{"formula": "polar orthorhombic hafnia-structured HfO2(210) covered by Pd(111)", "xc": "ML-r2SCAN+rVV10 with HSE06 band edges", "n-SBH [eV]": 3.4}
{"formula": "Li2O(110) covered by Mo(110)", "xc": "ML-r2SCAN+rVV10 with HSE06 band edges", "n-SBH [eV]": 2.9}
{"formula": "CoAl(110) on YF3(111) (β-YF3 structure)", "xc": "ML-r2SCAN+rVV10 with HSE06 band edges", "n-SBH [eV]": 3.8}
{"formula": "YOF(0001) covered by Al3Sc(111)", "xc": "ML-r2SCAN+rVV10 with HSE06 band edges", "n-SBH [eV]": 2.3}